Machine-learning estimates, not calculations

crystal	method	remark	result
cubic TbHg (110)/cubic AlP (100)	ML-r²SCAN+rVV10	this method failed a lab check: work of separation	work per unit area to separate the interface into two free surfaces 2.14 J m⁻²
hexagonal Nb2GaC (0001)/fluorite-type DyH2 (111)	ML-r²SCAN+rVV10	-	work per unit area to separate the interface into two free surfaces 2.58 J m⁻²
β′-NbRu (101)/hexagonal LaCu2 (10-11)	ML-r²SCAN+rVV10	-	work per unit area to separate the interface into two free surfaces 2.82 J m⁻²
Fm-3m Cu(110) on Pnma NdGaO3(001)	ML-r²SCAN+rVV10	this method failed a lab check: work of separation	work per unit area to separate the interface into two free surfaces 1.37 J m⁻²
Cd (0001)/Mo-terminated Mo2B (001)	ML-r²SCAN+rVV10	this method has passed no lab check, and failed one on pairs that react	reversible work per unit area to separate the interface into two free surfaces 2.66 J m⁻²
hexagonal MnSb (10-10)/cubic InP (110)	ML-r²SCAN+rVV10	this method failed a lab check: work of separation	work per unit area to separate the interface into two free surfaces 1.34 J m⁻²
P6/mmm HfB2(0001) on Fm-3m ThN(100)	ML-r²SCAN+rVV10	-	work per unit area to separate the interface into two free surfaces 3.73 J m⁻²
orthorhombic Mo2C (101)/antifluorite Rh2P (111)	ML-r²SCAN+rVV10	-	work per unit area to separate the interface into two free surfaces 3.7 J m⁻²
TiSi2-type RuAl2 (111)/tetragonal TeO2 (101)	ML-r²SCAN+rVV10	-	work per unit area to separate the interface into two free surfaces 2.15 J m⁻²
fcc Cu (111)/cubic CoSi (100)	ML-r²SCAN+rVV10	-	work per unit area to separate the interface into two free surfaces 3.32 J m⁻²
cubic Mo3Si (110)/orthorhombic LaYO3 (001)	ML-r²SCAN+rVV10	this method failed a lab check: work of separation	work per unit area to separate the interface into two free surfaces 2.21 J m⁻²
half-Heusler LiZnN (100)/orthorhombic Ag2BaSnS4 (001)	ML-r²SCAN+rVV10	-	work per unit area to separate the interface into two free surfaces 1.02 J m⁻²